Approximate values: calculated results with some random noise added.

The approximate r2SCAN+rVV10 with HSE06 band edges result for the hole barrier from the bottom layer into the top layer of a bilayer with SnSe2 on top of GeH (remark: unreliable, as it has next to no gap; this method failed a lab check: barrier for holes) is 1.2 eV.
For the (Mg_Al + V_N) complex in wurtzite AlN (P63mc, No. 186), approximate PBE0 gives the binding energy E_b (Mg_Al′ + V_N′ ⇌ (Mg_Al-V_N)′′, energy released on pairing) as -0.39 eV.
Checked the approximate HSE interfacial segregation energy relative to bulk GaAs for substitutional Se on the As site at the In0.25Ga0.75As/GaAs(001) interface (1.56 x 10^14 cm^-2) and got about -0.16 eV.
The value we adopt for the approximate r2SCAN (VASP, relaxed) change in n-type Schottky barrier height of In substituting for Si in the film (site 10, 4 Ti and 3 Si neighbors) of the amorphous Ti0.50Si0.50/Si contact (wide sample 10) is 0.05 eV.
When interstitial Au diffusion in β-Si3N4 (1- charge state) is treated with approximate r²SCAN, the migration energy barrier along the [0 0 1] direction is 0.11 eV.
When Cl as an interstitial at the interface of In0.25Ga0.75N on GaN(0001) (2.85×10¹⁴ per cm²) is treated with approximate r²SCAN, the interfacial segregation energy relative to bulk GaN is about -1.23 eV.
Our approximate HSE estimate of the binding energy E_b (neutral defects, energy released on pairing) for N on C's site next to N on C's site in 3C-SiC (F-43m) is about -0.5 eV.
If approximate r2SCAN+rVV10 is used for orthorhombic LaCrO3(110)/tetragonal La2Pd2O5(110), the resulting ideal work of separation (W_sep) is 1.71 J m-2.
For the E(interstitial at interface) − E(main interface site) for interstitial Cu at the Ge/Si0.25Ge0.75(001) interface (1.59 x 10^14 cm^-2) (remark: another sort of site lies lower; the alloy is an ordered stand-in), the approximate r²SCAN value is -0.01 eV.
The approximate HSE06 with spin–orbit coupling data give the change in n-type Schottky barrier height for C for Si in the film (site 10, with 6 Ti and 1 Si as neighbours) at a contact of amorphous Ti0.50Si0.50 on Si, sample 17 as about -0.08 eV.
The approximate r2SCAN (VASP, relaxed, cells: 2, spin orbit: False) functional places the segregation energy relative to the bulk for substitutional As on Si site 1 of plane 4, with 4 Si nearest neighbors, in sample 3 of an amorphous Pt0.50Si0.50 contact to Si at -0.83 eV.
Approximate HSE | S migration by the interstitial mechanism in Ga2O3 (C2/m, β-phase, charge +2) | migration energy barrier along the [0 1 0] direction | 0.5 eV
The value we adopt for the approximate r2SCAN with HSE06 band edges p-SBH of the YGe/c-BN(001) interface (remark: this method failed its lab check) is about 1.71 eV.
Note that the approximate r²SCAN transition level ε(0/-) measured from the VBM for the (C_S + V_S) complex in 2H-WS2 is about 0.50 eV.
Within the approximate r2SCAN+rVV10 with HSE06 band edges approximation, the hole barrier from the bottom layer into the top layer for Sb2Te2Se on HfS3 (remark: this method failed a lab check: barrier for holes) takes the value about -1.10 eV.
With approximate r²SCAN, the energy difference ΔE for Si-site substitution in the first Si0.75Ge0.25 atomic layer, measured from the main interface site for N in place of Ge or Si at the interface of Si0.75Ge0.25 on Si(001) (1.69×10¹⁴ per cm²) (remark: another sort of site lies lower; the alloy is an ordered stand-in; a nearly equal site gives another shift) is 0.14 eV.
